Calculated results with some random noise added

InGaZnO4 (space group P2/m), F on O's site next to F on O's site, an ordered alloy by approximate HSE06 => pairing energy for Fermi level at the conduction band minimum (positive if bound) -0.47 eV
ferroelectric orthorhombic hafnium oxide, point defect Ti_Hf by approximate HSE06 => charge-state transition level (+/0) referenced to the VBM 0.83 eV
alpha-alumina (space group R-3c), F_O-V_O by approximate HSE06 (remark: F_O–v_O(-2) has rearranged away from the named sites) => pairing energy for (F_O–V_O) (q = -2) from F_O (q = -1) + V_O (q = -1) (positive if bound) 1.8 eV
zincblende Si0.5Ge0.5, Ga_Si-O_i, ordered alloy by approximate HSE06 => pairing energy for Fermi level in the middle of the gap (positive if bound) 0.25 eV